amorphous B24.5Si15.6O43.7N16.2 by ML-r²SCAN (remark: a learned potential made the glass) -> εs 4.18
As (0001)/ML PtS2 by ML-r2SCAN+rVV10 -> unrelaxed W_sep 0.28 J m-2
Au8Cu2Ba5Zr5(010) surface in P2/c by ML-RPBE -> ΔE_ads(OH) at the RPBE level -1.72 eV
Ir2Te5 in P-1 by ML-r2SCAN+rVV10 -> predicted E_gap 0.00 eV